# A fitted model's guesses (not first-principles results)

ML-r2SCAN run on Hf3Cu2Zn3 (P-62m) finished: ωp = 3.61 eV
ML-r2SCAN run on Al4BaPd2Y (Amm2, no. 38) finished: ωp = 3.78 eV
ML-r2SCAN run on GeNbNi6 (P-6m2, no. 187) finished: ωp = 2.73 eV
ML-r2SCAN run on Cu2Mg6Ru (I-4m2, no. 119) finished: ωp = 4.17 eV
ML-r2SCAN run on Ag5Au3Ru3Sc3Zn3 (Cmcm, no. 63) finished: unscreened plasma frequency ωp from the r²SCAN functional = 3.31 eV
ML-r2SCAN run on LaPdAuIn (R3m) finished: ωp = 4.86 eV
ML-r2SCAN run on Al5Fe4Ir3Ni3 (I222, no. 23) finished: ωp = 3.32 eV
ML-r2SCAN run on AuCaPt4 (F-43m, no. 216) finished: ωp = 4.95 eV
ML-r2SCAN run on AuIn2Zr (P4/mmm, no. 123) finished: ωp = 4.90 eV
ML-r2SCAN run on Ge2La2ScSi3 (P2, no. 3) finished: ωp = 3.17 eV
ML-r2SCAN run on BGe8Pd2Rh8Y6 (Immm, no. 71) finished: ωp = 2.71 eV
ML-r2SCAN run on CuCo5Se8 (F-43m) finished: ωp = 1.75 eV
ML-r2SCAN run on BaSc3Al8 (P3m1) finished: ωp = 3.32 eV
ML-r2SCAN run on Ag2Al4La3 (C2/m, no. 12) finished: ωp = 2.63 eV
ML-r2SCAN run on Al2PdPt (Fm-3m, no. 225) finished: ωp = 8.13 eV
ML-r2SCAN run on C4Hf4Mg4NbSc3 (P4/mmm, no. 123) finished: ωp = 2.67 eV